Output of a DFT surrogate for possibly hypothetical materials (not first-principles results)

In0.125Ga0.875As/CdSe on In0.2325Ga0.7675As(001) was studied in ML-HSE06 + SOC (remark: this method failed a lab check), where its hole barrier from In0.125Ga0.875As into CdSe equals 0.66 eV.
Within ML-HSE06 + SOC, an AlAs/InP0.9375As0.0625 heterostructure (substrate: GaAs(110)) (remark: this method failed a lab check) is found to have a hole barrier from AlAs into InAs0.0625P0.9375 of -0.36 eV.
Within ML-HSE06 + SOC, a GaP/In0.6875Al0.25Ga0.0625As heterostructure (substrate: GaAs(001)) (remark: this method failed a lab check) is found to have a hole barrier from GaP into In0.6875Al0.25Ga0.0625As of -0.39 eV.
Within ML-HSE06 + SOC, a Ga0.6875In0.3125As/GaSb0.4375As0.5625 heterostructure (substrate: GaAs0.125P0.875(001)) (remark: this method failed a lab check) is found to have a hole barrier from In0.3125Ga0.6875As into GaAs0.5625Sb0.4375 of -0.49 eV.
a GaSb0.9375As0.0625/GaSb0.5As0.5 heterostructure (substrate: AlAs0.6875Sb0.3125(110)) was studied in ML-HSE06 + SOC (remark: this method failed a lab check), where its hole barrier from GaAs0.0625Sb0.9375 into GaAs0.5Sb0.5 equals 0.48 eV.
Within ML-HSE06 + SOC, CdTe/Hg0.375Cd0.625S0.25Te0.75 on CdSe0.0625Te0.9375(110) (remark: this method failed a lab check) is found to have a hole barrier from CdTe into Hg0.375Cd0.625S0.25Te0.75 of -0.08 eV.
Within ML-HSE06 + SOC, an In0.9375Al0.0625As0.9375Sb0.0625/AlSb heterostructure (substrate: InP(001)) (remark: this method failed a lab check) is found to have a hole barrier from In0.9375Al0.0625As0.9375Sb0.0625 into AlSb of -0.27 eV.
an In0.25Al0.75As0.9375P0.0625/Al0.5In0.5As heterostructure (substrate: InP(001)) was studied in ML-HSE06 + SOC (remark: this method failed a lab check), where its hole barrier from In0.25Al0.75As0.9375P0.0625 into In0.5Al0.5As equals -0.05 eV.
Within ML-HSE06 + SOC, a Ga0.5In0.5As/Al0.3125In0.6875As heterostructure (substrate: GaSb(001)) (remark: this method failed a lab check) is found to have a hole barrier from In0.5Ga0.5As into In0.6875Al0.3125As of 0.22 eV.
a Ga0.25Al0.75P/GaAs heterostructure (substrate: GaAs(110)) was studied in ML-HSE06 + SOC (remark: this method failed a lab check), where its hole barrier from Al0.75Ga0.25P into GaAs equals -0.78 eV.
Within ML-HSE06 + SOC, a CdS/Ga0.6875In0.3125As heterostructure (substrate: In0.625Al0.375As(001)) (remark: this method failed a lab check) is found to have a hole barrier from CdS into In0.3125Ga0.6875As of -1.43 eV.
Within ML-HSE06 + SOC, an Al0.5In0.5As/Si0.875Ge0.03125Sn0.09375 heterostructure (substrate: AlAs(001)) (remark: this method failed a lab check) is found to have a hole barrier from In0.5Al0.5As into Si0.875Ge0.03125Sn0.09375 of -0.18 eV.